| crystal | symmetry | method | Δn(λ → ∞) |
|---|---|---|---|
| Ce2F2(SF4) | C2/c | ML-r2SCAN shifted to the HSE06 gap + SOC | 0.162 |
| Pb<sub>3</sub>Pd<sub>6</sub>Ag<sub>3</sub>Ga<sub>5</sub>S<sub>18</sub> | P-1 | ML-r2SCAN shifted to the HSE06 gap | 0.156 |
| BiCu<sub>2</sub>InTe<sub>8</sub>S<sub>21</sub> | Cc | ML-r2SCAN shifted to the HSE06 gap + SOC | 0.34 |
| Tl<sub>6</sub>Ti<sub>8</sub>BaTeO<sub>29</sub> | P-1 | ML-r2SCAN shifted to the HSE06 gap + SOC | 0.091 |
| CsKScF5 | C2/c | ML-r2SCAN shifted to the HSE06 gap | 0.0150 |
| HgBiO2Cl | P2 | ML-r2SCAN shifted to the HSE06 gap | 0.145 |
| ZnHg<sub>2</sub>BeS<sub>4</sub> | I-42m | ML-r2SCAN+rVV10 shifted to the HSE06 gap | 0.067 |
| La<sub>2</sub>BaTeO<sub>7</sub> | P2<sub>1</sub>/c | ML-r2SCAN shifted to the HSE06 gap | 0.0255 |